These calculated values have been blurred a little, so none is exact

## HfZrO4 (HZO) (space group No. 7), (v_Hf + W_Hf) complex, ordered mixed crystal
approximate HSE06 results
remark: W_Hf–v_Hf can rearrange into a lower defect; v_Hf can rearrange into a lower defect; a level of W_Hf–v_Hf may be missing
binding energy (positive if they attract) (W_Hf(+2) + v_Hf(-4) → W_Hf–v_Hf(-2)): 1.44 eV

## monoclinic HfO2 (space group P21/c), Sr on Hf's site next to Ta on Hf's site
approximate HSE06 results
binding energy (positive if they attract) (Sr_Hf(-1) + Ta_Hf(+1) → Sr_Hf–Ta_Hf(0)): 0.56 eV